A fitted model's guesses for real and hypothetical materials (not calculations).

Calculations on La2Au2As3 in C2/m with ML-hybrid DFT (HSE06) yield an estimated band-gap energy of 0.0 eV.
With ML-hybrid DFT (HSE06), we obtain for Cl on O's site in LuTaO4 in C2/c (remark: further charges may be stable) a charge-state transition level (0/−1) referenced to the VBM of 4.8 eV.
Calculations on a Ta(110) contact on Zn2V2O7(110) with ML-r2SCAN+rVV10 with HSE06 band edges (remark: this method failed a lab check) yield a φBn of 0.3 eV.
With ML-RPBE, we obtain for the (110) surface plane of Ge3Mo4N3 in Cmc21 an Ead of O using RPBE of -0.4 eV.
With ML-r2SCAN+U, we obtain for Ba2LaTi18H3Os6O12 in Pmm2 a formation energy per atom of -2.0 eV atom⁻¹.
Calculations on Si on P's site in CsVP2S7 in C2 with ML-DD-RSH-CAM (remark: further charges may be stable) yield a charge-state transition level (+1/0) referenced to the VBM of 0.9 eV.
With ML-r2SCAN+rVV10, we obtain for KMnF3(111) with a V2O5(001) overlayer (remark: this method failed a lab check) an ideal work of separation (W_sep) of 0.8 J m⁻².
Calculations on nitrogen vacancy migration in AlTi3N5 in Pm (path: the easiest) with ML-r2SCAN on a learned potential's paths yield a migration energy of 1.5 eV.
With ML-HSE06 with spin–orbit coupling, we obtain for the junction between Si0.4375Ge0.4375Sn0.125 and Ge (substrate: AlAs(110)) (remark: this method failed a lab check) a conduction band lineup (Ge measured from Si0.4375Ge0.4375Sn0.125) of 0.1 eV.
With ML-DFT (r2SCAN), we obtain for the (20-21) surface plane of Ba2PdBi6 in P-3m1 a surface energy of 0.4 J m⁻².
Calculations on Hf3GeP2 in Immm with ML-r2SCAN, quasi-harmonic to first order yield a direction-averaged linear expansion coefficient αL(300 K) computed with the r2SCAN functional of 8 ppm/K.
With ML-DFT (r2SCAN), we obtain for an isolated Sn solute atom in Ca in Fm-3m a dissolution energy from the elemental solute of -1.5 eV.